Surrogate-model predictions

a film of ZrTe₃(001) on NiS(101̄1) was studied in ML-predicted r2SCAN+rVV10, where its ideal work of separation equals 0.43 J m-2.

a film of tetragonal YSi₂(101) on TiGe₂(111) was studied in ML-predicted r2SCAN+rVV10, where its ideal work of separation equals 2.1 J m-2.

a film of Zr(101̄1) on LiZn(100) was studied in ML-predicted r2SCAN+rVV10, where its ideal work of separation equals 2.38 J m-2.

Within ML-predicted r2SCAN+rVV10, a film of Sn(110) on HfSiO₄(110) (remark: this method failed a lab check: work of separation) is found to have an ideal work of separation of 0.43 J m-2.

Within ML-predicted r2SCAN+rVV10, a film of Sn(110) on YGe(111) is found to have an ideal work of separation of 1.36 J m-2.

Within ML-predicted r2SCAN+rVV10, a film of Cu₃Sn(100) on HoRh(111) is found to have an ideal work of separation of 2.84 J m-2.

Within ML-predicted r2SCAN+rVV10, a film of BaMoO₃(110) on Pt(100) is found to have an ideal work of separation of 2.02 J m-2.

Within ML-predicted r2SCAN+rVV10, a film of CoPt(101) on VH₂(111) is found to have an ideal work of separation of 3.08 J m-2.